Estimated by a model fitted to DFT

* rhombohedral MoS2(0001) covered by tetragonal IrO2(100): ML-estimated r2SCAN+rVV10 (remark: this method failed a lab check: work of separation) work of separation 0.43 J/m²
* P6/mmm YCo5(10-10) on Cmcm LaRh(010): ML-estimated r2SCAN+rVV10 work of separation 2.82 J/m²
* orthorhombic Si2N2O(010) covered by orthorhombic SrSi6N8(100): ML-estimated r2SCAN+rVV10 work of separation 5.1 J/m²
* tetragonal FePt(101) covered by orthorhombic PtGe(011): ML-estimated r2SCAN+rVV10 work of separation 2.43 J/m²
* orthorhombic CdUO4(010) covered by trigonal BaMg2Bi2(0001): ML-estimated r2SCAN+rVV10 work of separation 0.93 J/m²
* tetragonal FePd(101) covered by orthorhombic Pt2Ge3(001): ML-estimated r2SCAN+rVV10 work of separation 2.64 J/m²
* cubic SrMnO3(111) covered by hexagonal Ti2GaC(0001): ML-estimated r2SCAN+rVV10 (remark: this method failed a lab check: work of separation) work of separation 4.78 J/m²
* Pmmn Cu3Sn(001) on Fm-3m SrSe(100): ML-estimated r2SCAN+rVV10 (remark: this method failed a lab check: work of separation) work of separation 0.7 J/m²
* I-42d CuGaSe2(101) on I-42d CuInSe2(101): ML-estimated r2SCAN+rVV10 work of separation 0.83 J/m²
* cubic PrB6(111) covered by cubic ThRh3(111): ML-estimated r2SCAN+rVV10 work of separation 3.9 J/m²
* tetragonal BaTe2(100) covered by hexagonal Hf3Al3C5(0001): ML-estimated r2SCAN+rVV10 (remark: this method failed a lab check: work of separation) work of separation 1.96 J/m²
* orthorhombic BaBr2(101) covered by monoclinic BiVO4(110): ML-estimated r2SCAN+rVV10 work of separation 0.51 J/m²
* P-3m1 PtTe2(0001) on Pnma ZrGe(001): ML-estimated r2SCAN+rVV10 work of separation 1.3 J/m²
* cubic ZnSe(110) covered by cubic CsCl(100): ML-estimated r2SCAN+rVV10 work of separation 0.51 J/m²
* tetragonal ZrSiO4(100) covered by hexagonal InGaO3(0001): ML-estimated r2SCAN+rVV10 work of separation 1.04 J/m²
* cubic BP(100) covered by cubic Cu(110): ML-estimated r2SCAN+rVV10 (remark: this method failed a lab check: work of separation) work of separation 3.06 J/m²
* wurtzite-structured ZnO(11−20)/Sr(001) interface: ML-estimated r2SCAN+rVV10 (remark: this method failed a lab check: a work of adhesion's change between two substrates) work of separation 1.45 J/m²
* tetragonal MgF2(110) covered by tetragonal CdZnTe2(100) [zincblende (110)]: ML-estimated r2SCAN+rVV10 work of separation 0.52 J/m²
* orthorhombic PtO2(010) covered by orthorhombic Bi2S3(100): ML-estimated r2SCAN+rVV10 work of separation 0.77 J/m²
* Pm-3m CsPbF3(110) on R-3c AlF3(10-14): ML-estimated r2SCAN+rVV10 work of separation 1.3 J/m²
* Ca-terminated orthorhombic perovskite-structured CaSnO3(010)/Rh(001) interface: ML-estimated r2SCAN+rVV10 (remark: this method failed a lab check: a work of adhesion's change between two substrates) work of separation 1.39 J/m²
* R32 Ni3Se2(10-11) on I41/amd YSi2(001): ML-estimated r2SCAN+rVV10 work of separation 1.3 J/m²
* calcium hexaboride-structured LaB6(111)/W(110) interface: ML-estimated r2SCAN+rVV10 (remark: this method has passed no lab check, and failed one on pairs that react) work of separation 3.39 J/m²
* hexagonal YSF(0001) covered by hexagonal Zn(10-10): ML-estimated r2SCAN+rVV10 (remark: this method failed a lab check: work of separation) work of separation 0.39 J/m²